Learned estimates of DFT results for real and hypothetical materials (not calculations):

* triclinic BaAg2GeSeS3 [#1]: ML-r²SCAN+rVV10 effective mass (holes) 0.4 m₀
* rhombohedral Fe5Co5AgPd6 [#148]: ML-DFT (r2SCAN) ωp 5.3 eV
* A15 tungsten, isolated Sn impurity: ML-DFT (r2SCAN) solution enthalpy referenced to the pure solute element 1.6 eV
* hexagonal Ga2BAs3O12 [#176]: ML-DFT (r2SCAN) effective mass (holes) 9 m₀
* Mn3WCrSiPd2 [Fmm2]: ML-DFT (r2SCAN) predicted VBM–CBM gap 0.0 eV
* amorphous (Al2O3)0.72(Y2O3)0.28: ML-r²SCAN+rVV10 (remark: a learned potential made the glass) modulus of elasticity in tension 132 GPa
* orthorhombic Sr2Sc2Te5 [#71]: ML-hybrid DFT (HSE06) predicted VBM–CBM gap 1.0 eV
* NdY5Si4O17 [P-1]: ML-DFT (r2SCAN) average electron effective mass 1.0 m₀